Estimated by a model fitted to DFT

ML-r²SCAN+rVV10 predicts that TbMg(100) on CaTiO3(010) (remark: this method failed a lab check: work of separation) has a work of separation per unit area of 3.62 J/m².
ML-r²SCAN+rVV10 predicts that Pnma PdGe(111) on Pnma BaBr2(100) (remark: this method failed a lab check: work of separation) has a work of separation per unit area of 0.54 J/m².
ML-r²SCAN+rVV10 predicts that YZn(110) on CaZnF4(001) (remark: this method failed a lab check: work of separation) has a work of separation per unit area of 1.83 J/m².
ML-r²SCAN+rVV10 gives Pd3S(001) on TiB(210) a work of separation per unit area of 3.57 J/m².
ML-r²SCAN+rVV10 predicts that Pd4S(110) on CaP(10-10) (remark: this method failed a lab check: work of separation) has a work of separation per unit area of 2.77 J/m².
ML-r²SCAN+rVV10 predicts that Cd(0001) bonded to MgF2(100) (remark: this method failed a lab check: a work of adhesion's change between two substrates) has an interface separation energy of 0.28 J/m².
ML-r²SCAN+rVV10 gives Pnma PdSi(101) on C2/m Nb6C5(110) a work of separation per unit area of 3.16 J/m².
ML-r²SCAN+rVV10 gives BiGaO3(100) on PbBr2(001) a work of separation per unit area of 0.37 J/m².